Surrogate-model predictions

monoclinic HfO2 (P21/c), empty O lattice site next to Be substituting for Hf; surrogate HSE06; binding energy (positive if they attract) (Be_Hf(-2) + v_O(+2) → Be_Hf–v_O(0)): 2.28 eV
Hf0.5Zr0.5O2 in hafnia's polar orthorhombic form, with Hf and Zr in alternate (001) planes, Hf-on-O substitution paired with the Y-on-Zr substitution at nearest-neighbour distance; ML-HSE06; fixed-charge binding energy (q = +1): 0.73 eV
c-Si, Au-on-Si substitution with substitutional Ag on the Si site as its nearest neighbour; estimated HSE06; binding energy evaluated at the valence band's top: 1.47 eV
4H-SiC, Al on the C sublattice in the first coordination shell of the Na-on-C substitution; surrogate HSE06; charge-conserving binding energy for Al_C(-1) + Na_C(-1) → Al_C–Na_C(-2): 0.71 eV
α-Al2O3, +1 state of As interstitial; ML-estimated r2SCAN; diffusion barrier: 2.17 eV